YScCCl2 (P3m1, trigonal) was studied in ML-r2SCAN meta-GGA, where its F_vib(1000 K) equals -303 meV/atom. GeTe2 (germanium ditelluride) (Fdd2, orthorhombic) was studied in ML-r2SCAN+rVV10, where its F_vib(1000 K) equals -530 meV/atom. Within ML-r2SCAN+rVV10, Rb2AuSb (Cmcm, orthorhombic) is found to have a F_vib(1000 K) of -620 meV/atom. Within ML-r2SCAN meta-GGA, Ba3Gd4O9 (R3, rhombohedral) is found to have a F_vib(1000 K) of -344 meV/atom.